Surrogate-model predictions

1. wurtzite AlN, P on Al's site next to Te on N's site: surrogate HSE06 Fermi-level-dependent binding energy at mid-gap -0.58 eV
2. 4H-SiC, nearest-neighbour pair of Ta substituting for Si and O at a site normally held by C: ML-predicted HSE06 (remark: shallow levels aren't counted) E(+3/+2) − E_VBM 0.9 eV
3. wurtzite GaN (P63mc), Mo_Ga-V_N pair: estimated HSE06 (remark: shallow levels aren't counted) transition level above valence band (+3/+2) 0.85 eV
4. β-Ga2O3 (C2/m), F_O-Fe_i complex: surrogate HSE06 energy gain upon F_O(+1) + Fe_i(+1) → F_O–Fe_i(+2) -0.45 eV
5. hafnon (HfSiO4), nearest-neighbor pair of a V_Hf vacancy and a Ga atom occupying a Hf site: ML-HSE06 (remark: shallow levels aren't counted) transition level for 0/-1 relative to the VBM 1.32 eV
6. HfZrO4 (Pc), substitutional germanium on the zirconium sublattice paired with an extra, interstitial nitrogen atom, an ordered alloy: estimated HSE06 (remark: shallow levels aren't counted) +3/+2 charge-state transition energy above the VBM 1.57 eV
7. Al2O3 (C2/m), As migration by the interstitial mechanism, θ-phase, charge +5: ML-r2SCAN kinetic barrier to long-range diffusion 2.42 eV
8. zincite (ZnO), Sn on Zn's site next to interstitial K: ML-HSE06 binding energy (positive if they attract) (Fermi level at the conduction band's bottom) -0.03 eV